Crystal	Space group	System	Functional	Remark	Result
Fe(110) on LiF(001) (rock salt structure)	-	-	ML-r2SCAN+rVV10 with HSE06 band edges	-	Schottky barrier height for electrons 5.75 eV
GaLiMn₂	#123	-	ML-DFT-PBEsol	-	electrical resistivity at 300 K 43.2 uOhm cm
Nb₄S	#129	-	ML-hybrid DFT (HSE06)	-	estimated band gap 0.00 eV
C14H10BrN3O3	P1	-	ML-hybrid DFT (HSE06)	-	estimated band gap 3.09 eV
AuGa₃Sr	#107	(100) face	ML-DFT (r2SCAN)	-	work function φ 3.77 eV
HfS₃Sr	#62	Hf-site Sc (Sc_Hf)	ML-DD-RSH-CAM	further charges may be stable	(-/0) charge transition level above the VBM 0.24 eV
Ir₉La₂₁Te₈	#148	-	ML-r2SCAN+rVV10	-	estimated band gap 0.00 eV
Cu₃Au(111)–LaOBr(001) (matlockite structure) interface	-	-	ML-r2SCAN+rVV10 with HSE06 band edges	-	Schottky barrier height for electrons 1.72 eV
Al₃Os gate electrode on a-SiO₂	-	-	ML-DFT (r2SCAN)	a learned potential made the glass; this method failed a lab check	metal gate effective work function 3.90 eV
InAs(110) on IrO₂(110)	-	-	ML-r2SCAN+rVV10	this method failed a lab check	work of separation (WoS) 1.82 J/m2
crystalline PtMg gate electrode on a-HfO₂, with 4.5 O/nm² at the interface	-	-	ML-DFT (r2SCAN)	a learned potential made the glass	unrelaxed W_sep 3.98 J/m2
FeGe₃₁Si₈Sn₈Zn₁₆	#1	-	ML-DFT (r2SCAN)	-	ΔHf 0.05 eV per atom
ZrSi₂ contact to GaN(0001)	-	-	ML-r2SCAN with HSE06 band edges	this method failed a lab check	Schottky barrier height for electrons 0.53 eV
CaF₆Zn₂	#62	(301) face	ML-DFT (r2SCAN)	-	ionization potential (IP) 7.74 eV
KMg2Cl5	Cmcm	(201) surface	ML-r2SCAN+rVV10	-	ionization potential (IP) 7.31 eV
glassy As₃₈Sb₁₆Al₄Te₄₂	-	-	an ML model of a learned potential	-	density (d) 5.46 g cm⁻³